1. Dy3 Pd2 Si2 (P-6m2, no. 187): ML-r2SCAN+rVV10 formation energy -0.95 eV per atom
2. N2 W1 Zn1 (P6<sub>3</sub>mc, no. 186), tungsten–zinc anti-site defect pair, charge: 0: ML-r²SCAN energy to exchange two nearby atoms 6.48 eV
3. Pt6 Sb1 Y1 (P4/mmm, no. 123): ML-r²SCAN shear modulus 51 GPa
4. Ac2 Te3 (R-3m, no. 166), actinium–tellurium anti-site defect pair, charge: 0: ML-r2SCAN+rVV10 energy to exchange two nearby atoms 6.36 eV
5. H1 Hf3 N4 (P4mm, no. 99): ML-r²SCAN bulk modulus 223 GPa
6. Ba2 Ge2 Ru2 Sr1 Zn1 (P4mm, no. 99): ML-r²SCAN estimated band gap 0.00 eV
7. In7Se10 (R32): ML-r2SCAN+rVV10 formation energy -0.63 eV per atom
8. cubic PbS(100) on top of rhombohedral ZnPdF<sub>6</sub>(12-32): ML-r2SCAN+rVV10 with HSE06 band edges valence offset (film less substrate) 3.44 eV
9. junction between Al<sub>x</sub>Ga<sub>1−x</sub>As (x = 0.0625) and In<sub>x</sub>Al<sub>1−x</sub>P (x = 0.75) (substrate: InP(001)): ML-HSE06 + spin-orbit coupling (remark: this method failed a lab check) electron barrier from the first layer into the second 0.38 eV
10. melt-quenched amorphous Si<sub>0.43</sub>Al<sub>0.36</sub>Sc<sub>0.21</sub>O<sub>0.967</sub>N<sub>0.498</sub>: ML-HSE (remark: a learned potential made the glass) estimated gap with tail states 4.18 eV
11. S1 Te1 W1 (F-43m, no. 216): ML-r²SCAN (remark: without LO-TO splitting) highest zone-center phonon frequency 417 cm⁻¹
12. Ga1 O12 Re3(11-20) (R3c, no. 161): ML-r²SCAN surface energy 0.29 J/m²
13. a-Ti<sub>0.8</sub>Be<sub>0.2</sub>O<sub>1.8</sub>/InGaAs<sub>2</sub>: ML-r2SCAN with hybrid band edges (remark: a learned potential made the glass; this method failed a lab check) electron barrier 1.49 eV
14. amorphous Ta46Si21La20Mo13 oxide: ML-r2SCAN with HSE06's shift (remark: a learned potential made the glass; this method failed a lab check) estimated Tauc gap 4.42 eV
15. Zr2FeNi6 (C2/m): ML-r²SCAN bulk modulus 182 GPa
16. ZnCu2GeO4 (Cm): ML-r2SCAN+U hole mass 3.20 m_e
17. BiMn2PtO8 (Cmmm): ML-r2SCAN+U plasma frequency 1.82 eV
18. MgFe2O4 (Fd-3m), neutral O vacancy, O-rich: ML-r2SCAN+U formation energy 4.76 eV
19. BaAl2SiS6 (P1): ML-r²SCAN electronic permittivity 4.69
20. V2Mn4Al3 (P-3m1): ML-r²SCAN estimated band gap 0.00 eV
21. P-4m2 AlInP2(001) [zincblende (100)] on Pmna PdP2O6(010), fit 2: ML-r2SCAN+rVV10 with HSE06 band edges valence offset (film less substrate) 1.69 eV
22. Cmce Ba2PdF6(100) on P21/c ZnAs2(100): ML-r2SCAN+rVV10 with HSE06 band edges valence offset (film less substrate) -3.08 eV
23. In1 S8 Ti4(10-14) (R-3m, no. 166): an ML model of the study of adsorption in HSE06+D4 (starting from r2SCAN's structures) adsorption energy of H by HSE06+D4 0.06 eV
24. melt-quenched amorphous Si<sub>0.44</sub>Al<sub>0.42</sub>Sr<sub>0.14</sub>O<sub>0.931</sub>N<sub>0.479</sub>: ML-r²SCAN (remark: a learned potential made the glass) estimated gap with tail states 3.33 eV